1. orthorhombic ZnCa2Sb2 (Cmc21, #36): ML-r2SCAN+rVV10 and r2SCAN maximum energy harvesting figure of merit 12.15 GPa
2. Ir(001)/LiF(001) interface: ML-r2SCAN+rVV10 interlayer distance at the interface 2.75 angstrom